Surrogate-model predictions

formula	functional	remark	interfacial work of separation [J/m2]
ruthenium dioxide (101)/ZrW<sub>2</sub>(110) interface	estimated r2SCAN+rVV10	-	5
titanium monosilicide (001)/SrHg(111) interface	estimated r2SCAN+rVV10	-	1.6
ytterbium(110)/Nb<sub>3</sub>Pt(110) interface	estimated r2SCAN+rVV10	-	2.9
TiIr<sub>3</sub>(100)/hafnium digermanide (001) interface	estimated r2SCAN+rVV10	-	4.4
Pn-3m Cu2O(111) on P63mc AlN(10-10)	estimated r2SCAN+rVV10	-	2.6
yttrium hexaboride (111)/Zr<sub>3</sub>AlN(001) interface	estimated r2SCAN+rVV10	-	2.5
thorium mononitride (100)/YCu<sub>5</sub>(10-10) interface	estimated r2SCAN+rVV10	-	2.2
TaRu(101)/tantalum nitride (11-20) (P-6m2) interface	estimated r2SCAN+rVV10	-	4.1
copper germanium telluride (010)/niobium diarsenide (001) interface	estimated r2SCAN+rVV10	-	1.4
Cmc21 Si2N2O(110) on Pnnm FeP2(010)	estimated r2SCAN+rVV10	-	2.2
bismuth telluride (0001)/CaGa<sub>4</sub>O<sub>7</sub>(20-1) interface	estimated r2SCAN+rVV10	-	0.3
diiron boride (001)/Hf<sub>2</sub>N<sub>2</sub>S(01-11) interface	estimated r2SCAN+rVV10	this method failed a lab check: work of separation	2.5